# Approximate values from a learned model for known or invented materials (not first-principles results)

crystal, symmetry, method, remark, result
GaHfNi2, P4/mmm, ML-DFT-r2SCAN, -, formation energy per atom -0.47 eV atom⁻¹
6H silicon carbide (0001)B on top of arsenic telluride (001), -, ML-r2SCAN+rVV10 with HSE06 band edges, -, valence band offset E_v(film) − E_v(substrate) -1.08 eV
a-Si12Sb6Te43S39 (at.%), -, ML-r2SCAN+D3, a learned potential made the glass, predicted band gap (tail states excluded) 1.29 eV
W-doped Al at 800 K, -, ML-DFT-r2SCAN, -, grain boundary segregation free energy -0.35 eV
a-(Ta2O5)0.426(La2O3)0.313(PbO)0.261, -, ML-r2SCAN with HSE06's shift, a learned potential made the glass; this method failed a lab check, predicted Tauc gap energy E_T 4.37 eV
CrHfN4Na2, Cc, ML-DFT-r2SCAN, -, effective mass of electrons 1.60 mₑ
"Cmcm SnSe(010) on Fd-3m Si(111), fit 2", -, ML-r2SCAN+rVV10 with HSE06 band edges, -, valence band offset E_v(film) − E_v(substrate) 0.20 eV
a-Ta11As21Te68 (at.%), -, ML-r2SCAN+rVV10, a learned potential made the glass, material density 5.80 g/cm^3